# Predictions of a model fitted to DFT for real and hypothetical materials (not simulated directly)

With ML-DFT-HSE06, we obtain for Bi₃YO₆ (space group I4̄2m) an estimated bandgap energy of 2.97 eV.
Calculations on Pt₄Ca₃BaO₁₂ (space group Cmcm) with ML-DFT-HSE06 yield an estimated bandgap energy of 2.68 eV.